Estimated by a model fitted to DFT

Calculations on Cmce Ga(111)/I-4 Zr3Te(101) with ML-predicted r2SCAN+rVV10 yield a separation work of 2.74 J m-2.